A fitted model's guesses for possibly hypothetical materials (not first-principles results)

ML-r²SCAN run on NaNb3Bi4 (P-3m1), (01-12) surface finished: surface energy σ = 0.58 J m-2
an ML model of a dielectric-dependent hybrid+SOC run on PbTiO3/Ba0.5Pb0.5TiO3 on NdScO3(001) (remark: this method failed a lab check) finished: Ev(PbTiO₃) - Ev(Ba₀.₅Pb₀.₅TiO₃) = 0.31 eV
ML-r²SCAN run on ordered HfMg₀.₈Zn₀.₂ (P4/mmm) finished: estimated band gap Eg = 0.00 eV
ML-r2SCAN+rVV10 run on C₁₇Na₁₄O₄ (P1̄) finished: electron effective mass = 1.41 mₑ
ML-r²SCAN run on Gd₂Ca₂O₇ (Fd3̄m), neutral vacancy on the Gd sublattice, Gd-rich finished: ΔEf = 12.75 eV
ML-r²SCAN run on ordered In₀.₅Ga₀.₅ (Fd3̄m), (1 1 0) facet finished: WF = 4.06 eV
ML-r²SCAN run on HoZn₄GePd₂ (P2₁/c), (1 0 1̄) facet finished: WF = 4.04 eV
ML-r2SCAN+rVV10 run on RuAl(110) on MoO2(010) (tugarinovite structure) (remark: this method failed a lab check) finished: ideal work of separation (W_sep) = 2.11 J m-2
ML-HSE06 run on HfNiGe (F4̄3m), Ge-site Cu (remark: further charges may be stable) finished: trap level Et − Ev (0/+1) = 0.01 eV
ML-r2SCAN+rVV10 run on Re(0001) on HfO2(210) (polar orthorhombic hafnia structure) (remark: this method failed a lab check) finished: ideal work of separation (W_sep) = 1.58 J m-2
ML-r2SCAN with HSE06 band edges run on Ti₃AlC₂/Si(110), with interfacial Al (remark: this method failed a lab check) finished: Schottky barrier to the conduction band = 0.42 eV
ML-r2SCAN+D3 run on amorphous Se₀.₄₇As₀.₃₇Sb₀.₁₆ (remark: a learned potential made the glass) finished: estimated band gap Eg excluding band-tail states = 1.50 eV
ML-r2SCAN+rVV10 run on MgMoSeO₆ homobilayer (remark: this method failed a lab check) finished: interfacial work of separation = 0.460 J m-2
ML-r2SCAN+rVV10 with HSE06 band edges run on CsTlSnSe₃ (C2/m), vacancy on the Se sublattice (remark: further charges may be stable) finished: trap level Et − Ev (−1/0) = 1.84 eV
ML-r2SCAN on a learned potential's paths run on Hf₂ReRh (Fm3̄m), Re diffusion via vacancies, path: the easiest finished: migration barrier = 3.78 eV
an ML model of a dielectric-dependent hybrid+SOC run on interface of β-Ga₂O₃ with β-Al₀.₂₅In₀.₅Ga₁.₂₅O₃, strained to β-Al₀.₂₅Ga₁.₇₅O₃ (2̄01) (remark: this method failed a lab check) finished: Ec(β-Al₀.₂₅In₀.₅Ga₁.₂₅O₃) - Ec(β-Ga₂O₃) = -0.08 eV
ML-r2SCAN+rVV10 run on amorphous Sn₀.₉₄Mg₀.₀₆Ox (remark: a learned potential made the glass) finished: modulus of elasticity = 129 GPa
ML-r2SCAN+U+rVV10 run on In₃Mn₂Cl₈ (P1̄) finished: ΔEf = -1.30 eV per atom
ML-r²SCAN run on In₃SnN₄ (P4̄3m) finished: bulk modulus K = 134 GPa
ML-r²SCAN run on SrBe₃O₄ (P6̄2c), (213̄0) facet, from the bulk band edges finished: IP = 5.60 eV
ML-HSE06+SOC run on interface of Ga₀.₆₂₅Al₀.₃₇₅N with ZnO, strained to GaN (101̄0) (remark: this method failed a lab check) finished: Ec(ZnO) - Ec(Al₀.₃₇₅Ga₀.₆₂₅N) = -0.74 eV
ML-HSE06 run on AcSeCl (P2₁/c) finished: estimated band gap Eg = 3.62 eV
ML-r²SCAN run on MgGa₂SiAs₄ (I4̄2m) finished: G = 38.3 GPa
ML-HSE06+SOC run on interface of Ga₀.₅₆₂₅Al₀.₄₃₇₅Sb with AlP, strained to GaSb (001) (remark: this method failed a lab check) finished: Ev(Al₀.₄₃₇₅Ga₀.₅₆₂₅Sb) - Ev(AlP) = 0.81 eV